Values estimated by a neural network for possibly hypothetical materials (not calculations):

melt-quenched amorphous 83TeO2-17WO3 (mol%) / ML-r²SCAN+rVV10 (remark: a learned potential made the glass) / density 5.85 g/cm³
Au(111)–WSSe monolayer (Se side down) interface / ML-r²SCAN+rVV10 with HSE06 band edges (remark: this method failed a lab check) / electron barrier 1.15 eV
Na2CO3·10H2O (Cc), S on O's site / ML-r²SCAN with HSE06 band edges (remark: further charges may be stable) / transition level above valence band (+1/0) 1.52 eV
Ag3As2Br9 (Pnma) / ML-DD-RSH-CAM with r²SCAN's spin-orbit coupling / predicted band gap 3.13 eV
ZnNaAs (Pmm2) / an ML model of an optimally tuned hybrid with spin-orbit coupling / predicted band gap 1.10 eV
NiZrGe (Pnma), (Ge_Ni + Ni_Ge) defect complex, charge: 0 / ML-r²SCAN / energy to exchange two nearby atoms 2.42 eV
In0.3125Ga0.6875Sb/In0.8125Al0.1875As0.25P0.75 on InP(001) / ML-HSE06 + spin-orbit coupling (remark: this method failed a lab check) / electron barrier from the first layer into the second -0.22 eV
C16H9LuO2S (P-1) / ML-r²SCAN+rVV10 / formation energy -0.22 eV/atom
Ba3Si2Se2(10-1) (P2_1/m) / ML-r²SCAN+rVV10 / surface energy 0.44 J/m2
W2Al2O9 (R3m) / ML-r²SCANh (remark: without LO-TO splitting) / highest zone-center phonon 1080 cm-1
Os2FeAs (Fm-3m), (311) surface / ML-r²SCAN / work function 4.74 eV
interface of β-Ga2O3 with β-(AlxGa1−x)2O3 (x = 0.75), pseudomorphic on β-Ga2O3(001) / an ML model of a dielectric-dependent hybrid + spin-orbit coupling (remark: this method failed a lab check) / electron barrier from the first layer into the second 1.26 eV